a-B–Mg–O–N (39.7 at.% B, 2.1 at.% Mg, 51.2 at.% O and 7 at.% N) by an ML model of a learned potential => dens. 2.31 g/cc
a-Se65Ge20Te9Sb6 by an ML model of a learned potential => dens. 4.32 g/cc